{"formula": "CuGa2Mg", "sg": "Cmcm", "xc": "ML-r²SCAN", "interband contribution to ε2 at 1.25 eV": 34.1}
{"formula": "BrI2RbSn", "sg": "Cm", "xc": "ML-HSE", "predicted band gap with SOC [eV]": 0.94}